These calculated values have been blurred a little, so none is exact

{"formula": "monoclinic ZrO2", "case": "Ca on Zr's site next to interstitial H", "xc": "approximate HSE06", "remark": "the host may rearrange around Ca_Zr–H_i(+1)", "+1/-1 level, VBM-referenced [eV]": 0.59}
{"formula": "Si3N4", "sg": "P63/m", "case": "+2 state of the Zn interstitial, β-phase", "xc": "approximate r2SCAN", "remark": "The lowest form's or the saddle's largest moves, in the smaller cell and then in HSE06, add up to over 0.8 Å, so HSE06's value is less sure", "migration energy (along [0 0 1]) [eV]": 0.15}
{"formula": "polar orthorhombic HfO2", "sg": "Pca21", "case": "F on O's site next to La on Hf's site", "xc": "approximate HSE06", "remark": "the host may rearrange around F_O–La_Hf(+2); the host may rearrange around La_Hf(+1)", "binding energy (positive if they attract) (F_O(+1) + La_Hf(+1) → F_O–La_Hf(+2)) [eV]": 0.11}
{"formula": "4H-SiC", "case": "nearest-neighbour configuration of a vacancy on the C sublattice and a single Ti atom replacing Si", "xc": "approximate HSE06", "0/-1 ionization level above the VBM [eV]": 2.13}
{"formula": "silicon", "case": "S atom occupying a Si site paired with an O atom at an interstitial site", "xc": "approximate HSE06", "binding energy with the Fermi level at mid-gap [eV]": 0.36}